1. WCrP₂ (Pmc2₁), (010)-oriented surface: ML-RPBE adsorption energy of N by RPBE -0.54 eV
2. YRhGa (Pnma), (101) surface: ML-RPBE adsorption energy of N by RPBE -0.53 eV
3. Ca₂YSi₆ (P6₃/mmc), (112̄3)-oriented surface: an ML model of the study of adsorption in HSE06+D4 (starting from r²SCAN's structures) adsorption energy of F by HSE06+D4 -1.83 eV
4. LaFe₂SiP (I4mm), (112)-oriented surface: an ML model of the study of adsorption in HSE06 (starting from r²SCAN's structures) adsorption energy of S by HSE06 -2.04 eV